Compound & Space group & Functional & Result \\
\hline
langasite-type La$_3$Zn$_3$SbSi$_2$O$_{14}$ & - & ML-hybrid DFT (HSE06) & ε$_{inf}$ 3.41 \\
CuOCN & P6$_3$mc & ML-hybrid DFT (HSE06) & ε$_{inf}$ 3.23 \\
Li$_2$MnF$_5$ & C2/c & ML-hybrid DFT (HSE06) & ε$_{inf}$ 2.20 \\
NaCa2ScCl8 & P2/m & ML-DFT (r2SCAN) & r2SCAN-calculated ε$_{inf}$ 2.74 \\
CsK$_2$V$_5$AgS$_{12}$ & P2$_1$ & ML-r2SCAN and r2SCAN+rVV10 & ε$_{inf}$ 5.95 \\
BiZr$_{31}$O$_{64}$ & Cm & ML-DFT (r2SCAN) & ε$_{inf}$ 4.97 \\
YMnAlS$_4$ & Imma & ML-DFT (r2SCAN) & ε$_{inf}$ 6.09 \\
SnSiS$_3$ & C2/m & ML-DFT (r2SCAN) & ε$_{inf}$ 6.65 \\
YPuO$_4$ & Cmmm & ML-hybrid DFT (HSE06) & ε$_{inf}$ 4.67 \\
NaCuZr$_2$F$_{11}$ & P$\bar{1}$ & ML-hybrid DFT (HSE06) & ε$_{inf}$ 2.18 \\
HgCd$_2$BeTe$_4$ & Cmc2$_1$ & ML-HSE06, on the structure from r2SCAN+rVV10 & ε$_∞$ (HSE06) 7.95 \\
TiV$_2$O$_6$ & Pnnm & ML-HSE06, on the structure from r2SCAN+U & ε$_{inf}$ 6.56 \\
NaCd$_2$InTe$_4$ & I$\bar{4}$ & ML-DFT (r2SCAN) & r2SCAN-calculated ε$_{inf}$ 6.74 \\
Ca4SnW2O12 & R-3 & ML-DFT (r2SCAN) & ε$_{inf}$ 4.26 \\
CaY$_2$Ag$_2$O$_5$ & R$\bar{3}$m & ML-DFT (r2SCAN) & ε$_{inf}$ 4.30 \\
ScNbO4 & C2/m & ML-DFT (r2SCAN) & ε$_{inf}$ 4.34 \\
BaCa$_2$CdSe$_4$ & Cmcm & ML-hybrid DFT (HSE06) & ε$_{inf}$ 5.32 \\
K4LiMgTaNiAs4 & I222 & ML-DFT (r2SCAN) & r2SCAN-calculated ε$_{inf}$ 7.27 \\
Dy$_{12}$Sn$_5$S$_{28}$ & P1 & ML-r2SCANh & ε$_{inf}$ 6.70 \\
Cs$_2$ScCuP$_2$ & Cmme & ML-r2SCAN and r2SCAN+rVV10 & ε$_{inf}$ 6.54 \\
LuScTl$_2$F$_{12}$ & R$\bar{3}$ & ML-DFT (r2SCAN) & r2SCAN-calculated ε$_{inf}$ 2.48 \\
Ca$_4$Zr$_7$Zn$_3$O$_{21}$ & Pmna & ML-DFT (r2SCAN) & r2SCAN-calculated ε$_{inf}$ 4.13 \\
Ca$_2$YbTl$_2$P$_4$S$_{13}$ & P2/m & ML-r2SCAN and r2SCAN+rVV10 & ε$_{inf}$ 5.44 \\
Sr$_4$BeGa$_2$S$_7$ & P$\bar{3}$m1 & ML-r2SCAN and r2SCAN+rVV10 & ε$_{inf}$ 5.02 \\